Values estimated by a neural network for possibly hypothetical materials

When PtSr (space group Pnma) is calculated with ML-r2SCAN meta-GGA, the lowest plasma frequency is 0.8 eV.
We ran ML-r2SCAN+rVV10 on Zr2AlTe4 (space group P2/m) and found that its lowest plasma frequency is 1.8 eV.
When Nb2Co9V (space group P4/mmm) is calculated with ML-r2SCAN meta-GGA, the lowest plasma frequency is 3.0 eV.
When Sn2Ni4Y (space group P4/mmm) is calculated with ML-r2SCAN meta-GGA, the lowest plasma frequency is 3.3 eV.
When Mg3Sc4Al3Ge4Pd (space group P-62m) is calculated with ML-r2SCAN meta-GGA, the lowest plasma frequency is 2.0 eV.
We ran ML-r2SCAN meta-GGA on TiSc2S4 (space group Cmmm) and found that its lowest plasma frequency is 2.0 eV.
When Rh2Ta (space group Pnma) is calculated with ML-r2SCAN meta-GGA, the lowest plasma frequency is 2.3 eV.
When Sn4AlPd5 (space group P-1) is calculated with ML-r2SCAN meta-GGA, the lowest plasma frequency is 4.2 eV.
We ran ML-r2SCAN meta-GGA on Sr8Br2Sn (space group C2/m) and found that its lowest plasma frequency is 1.3 eV.
When In2Zr3CrC2 (space group P3m1) is calculated with ML-r2SCAN meta-GGA, the lowest plasma frequency is 1.3 eV.
When Au4Ta3Ca3 (space group C2/m) is calculated with ML-r2SCAN meta-GGA, the lowest plasma frequency is 1.7 eV.
We ran ML-r2SCAN meta-GGA on Sr4Mg (space group I4/m) and found that its lowest plasma frequency is 2.9 eV.
When GaTa2Ti2C3 (space group Imm2) is calculated with ML-r2SCAN meta-GGA, the lowest plasma frequency is 2.3 eV.
We ran ML-r2SCAN meta-GGA on Y5Si2Bi (space group I4/mcm) and found that its lowest plasma frequency is 1.7 eV.
We ran ML-r2SCAN meta-GGA on Ga3Pd4Y2Si (space group P-4m2) and found that its lowest plasma frequency is 2.8 eV.
When Al7ZnAg4 (space group I41md) is calculated with ML-r2SCAN meta-GGA, the lowest plasma frequency is 5.0 eV.
We ran ML-r2SCAN meta-GGA on Pd4CuSb2 (space group P4/mmm) and found that its lowest plasma frequency is 6.2 eV.
When Sr30In5Co4Cu6 (space group P21/m) is calculated with ML-r2SCAN meta-GGA, the lowest plasma frequency is 1.0 eV.
When TaRu7 (space group P-6m2) is calculated with ML-r2SCAN meta-GGA, the lowest plasma frequency is 5.0 eV.
We ran ML-r2SCAN meta-GGA on NiAl2Zn9 (space group P-1) and found that its lowest plasma frequency is 5.4 eV.
When Ru3Co4 (space group I4/mmm) is calculated with ML-r2SCAN meta-GGA, the lowest plasma frequency is 3.6 eV.
When SLaFe11 (space group C2/m) is calculated with ML-r2SCAN meta-GGA, the lowest plasma frequency is 2.6 eV.
We ran ML-r2SCAN meta-GGA on Y2ScIn6 (space group P6/mmm) and found that its lowest plasma frequency is 3.8 eV.
When VCo2B2 (space group Cmc21) is calculated with ML-r2SCAN meta-GGA, the lowest plasma frequency is 1.9 eV.
We ran ML-r2SCAN meta-GGA on GaPd2Ce (space group Pnma) and found that its lowest plasma frequency is 2.0 eV.
When MnIF4 (space group C2/c) is calculated with ML-r2SCAN+U+rVV10, the lowest plasma frequency is 0.0 eV.
We ran ML-r2SCAN meta-GGA on LiTb5Sn3 (space group P63/mcm) and found that its lowest plasma frequency is 1.8 eV.
We ran ML-r2SCAN meta-GGA on RhFe2 (space group I4/mmm) and found that its lowest plasma frequency is 5.7 eV.
We ran ML-r2SCAN meta-GGA on Zr5Al2N3 (space group R-3m) and found that its lowest plasma frequency is 2.4 eV.
We ran ML-r2SCAN meta-GGA on Mo2CoNi6 (space group C2/m) and found that its lowest plasma frequency is 2.3 eV.
We ran ML-r2SCAN+U+rVV10 on Ba2NiAl3Br (space group P4/nmm) and found that its lowest plasma frequency is 0.5 eV.
We ran ML-r2SCAN meta-GGA on Y2ScAlZn5Mo3 (space group R-3m) and found that its lowest plasma frequency is 2.4 eV.